ML estimates for real and hypothetical materials (not first-principles results)

ML-r²SCAN run on In2Co7 (R-3m) finished: Drude plasma frequency = 4.99 eV
ML-r²SCAN with HSE06 band edges run on YGa2/AlGaSb2(001) Schottky junction (remark: this method failed a lab check) finished: n-type Schottky barrier = 0.33 eV
ML-r²SCAN+rVV10 run on CuAgPSe4 (I-4, No. 82) finished: Drude plasma frequency = 1.86 eV
ML-r²SCAN run on CuPrO2 (P6_3/mmc, No. 194) finished: static relative permittivity = 11.4
ML-r²SCAN run on Mn3YBa6SbTe3O22 (C2, No. 5), at 300 K finished: isotopically pure κph = 2.12 W/m·K
ML-r²SCAN run on Tm7In24BN32(1-10) surface (P1, No. 1) finished: E_surf = 1.27 J/m2
ML-r²SCAN+rVV10, quasi-harmonic to first order run on NaBiMoO8S (I-4, No. 82) finished: r²SCAN orientation-averaged coefficient of linear thermal expansion at 300 K = 16.4 ppm/°C
ML-r²SCAN run on Dy2ZnS4 (Cm) (remark: without LO-TO splitting) finished: highest Γ-point phonon frequency = 352 1/cm
ML-r²SCAN run on CaTi11B24 (R-3m) finished: heat of formation = -1.00 eV per atom
ML-r²SCAN with hybrid band edges run on a-PrNdO3 in contact with GaAs (remark: a learned potential made the glass; this method failed a lab check; 4f levels left out) finished: electron barrier height = 1.75 eV
ML-r²SCAN+rVV10 run on monoclinic Al2O3(100) on TiAlN2(001) [rock salt (100)] (remark: this method failed a lab check) finished: work of separation = 2.11 J/m2
ML-r²SCAN+rVV10 run on P213 ZrOS(110) on Pmn21 Cu2CdSiSe4(110) (remark: this method failed a lab check) finished: work of separation = 0.61 J/m2